Surrogate-model predictions for possibly hypothetical materials

[ML-r²SCAN with HSE06 band edges] monoclinic Ba2LaBiO6 (space group C2/m), Sn on the Bi site, under the most favorable growth conditions for the defect (remark: further charges may be stable): formation energy with Fermi level at valence band top (charge +1) = 0.45 eV
[ML-r²SCAN] Sc3RuGa3Sn2 (space group P-62m): cohesive energy = 4.30 eV/atom